Rough figures, taken from calculations and perturbed at random.

Method: approximate HSE06; property: complex binding energy (> 0 is attractive) for neutral pair from neutral constituents; structure: a complex of a nitrogen dopant on an oxygen site and a fluorine dopant on an oxygen site (NO–FO) in rutile germanium dioxide (P4$_2$/mnm, tetragonal); value: about 2.23 eV.
Result for a SrSn$_{0.5}$Hf$_{0.5}$O$_3$/Ag$_{0.5}$K$_{0.5}$NbO$_3$ heterostructure, pseudomorphic on K$_{0.5}$Ag$_{0.5}$NbO$_3$(001) (remark: this method failed a lab check: barrier for electrons), approximate dielectric-dependent hybrid + SOC level, conduction band offset (K$_{0.5}$Ag$_{0.5}$NbO$_3$ relative to SrHf$_{0.5}$Sn$_{0.5}$O$_3$): -3.09 eV.
The value we adopt for the approximate HSE06 transition level ε(3+/+) measured down from the CBM of a complex of a zinc dopant on a gallium site and a sulfur dopant on an oxygen site (ZnGa–SO) in β-gallium oxide is 1.94 eV.
The approximate r²SCAN prediction for the complex binding energy (> 0 is attractive) for Mg$_{\mathrm{Si}}^{•}$ + Li$_{\mathrm{i}}^{•}$ ⇌ (Mg$_{\mathrm{Si}}$-Li$_{\mathrm{i}}$)$^{••}$ of Mg on Si's site next to interstitial Li in alpha-quartz SiO2 (P3221) (remark: the host may rearrange around Mg_Si–Li_i(+2); the host may rearrange around Mg_Si(+1); a lower state of Mg_Si(+1) may be missing) is 0.2 eV.
Turning to S on O's site next to W on Hf's site in monoclinic HfO2 (P21/c) (remark: a level of S_O–W_Hf may be missing), the approximate HSE06 metastable transition level ε(−/2−) measured from the VBM amounts to about 4.90 eV.
For a complex of an aluminum dopant on a silicon site and an aluminum dopant on a silicon site (AlSi–AlSi) in 3C-silicon carbide (F-43m, cubic), approximate r²SCAN gives the transition level ε(0/−) measured from the VBM as about 0.5 eV.
Within approximate r²SCAN, the relative energy of the most stable configuration found at 4.56 Å separation (q = +2, closest pair set to zero) for a complex of a chlorine dopant on an oxygen site and a chlorine dopant on an oxygen site (ClO–ClO) in wurtzite zinc oxide comes to about -0.4 eV.
Method: approximate HSE06; property: metastable transition level ε(2−/3−) measured down from the CBM; structure: a complex of an yttrium dopant on a hafnium site and a strontium dopant on a hafnium site (YHf–SrHf) in ordered Hf$_{0.5}$Zr$_{0.5}$O$_2$ (Pc, monoclinic, alloy with ordered site occupancy); value: about 4.35 eV.
For a system consisting of Si on Hf's site next to Ta on Hf's site in HfO2 (Pca21), the approximate r²SCAN metastable transition level ε(2−/3−) measured from the VBM is 4.49 eV.
The complex binding energy (> 0 is attractive) for neutral pair from neutral constituents that approximate HSE06 assigns to a complex of nitrogen at an interstitial site and an arsenic dopant on a silicon site (N$_{\mathrm{i}}$–As$_{\mathrm{Si}}$) in 4H-silicon carbide (P6$_3$mc, hexagonal) (remark: N_i can rearrange into a lower defect) is about 1.6 eV.
We consider La$_{\mathrm{i}}$ migration in zinc-blende boron arsenide (+3 charge state) (remark: r2SCAN's barrier changed by -0.31 eV from the smaller supercell to the larger, so it may not be converged in the cell's size; The final single points moved r2SCAN's barrier by +0.19 eV, so it depends on the k-points, or on which electronic state a run finds), for which the approximate r²SCAN migration barrier for 3D percolation is 1.99 eV.
Here the energy difference, bulk interstitial in GaN minus principal interface site for interstitial Cu at the Al$_{0.25}$Ga$_{0.75}$N/GaN(0001) interface (2.85×10¹⁴ cm⁻²) is given by approximate HSE06 as about 0.08 eV.
At the approximate r²SCAN level, the metastable transition level ε(2+/+) measured from the VBM for a complex of a fluorine dopant on an oxygen site and a carbon dopant on an oxygen site (FO–CO) in ordered Hf$_{0.5}$Zr$_{0.5}$O$_2$ (Pc, monoclinic, alloy with ordered site occupancy) is about 2.69 eV.
Applied to Si migration by the vacancy mechanism in Cu (Fm-3m, fcc, on Cu's site, paired with a vacancy of Cu), approximate r²SCAN gives the single-vacancy formation energy as about 1.30 eV.
Next is Y on Zr's site next to interstitial H in ZrSiO4 (I41/amd), where approximate HSE06 puts the transition level ε(0/2−) measured down from the CBM at about 1.41 eV.
The approximate PBE0 prediction for the transition level ε(+/0) measured from the VBM of an oxygen dopant on a fluorine site (OF) in α-calcium fluoride (remark: the host may rearrange around O_F(+1)) is 2.2 eV.
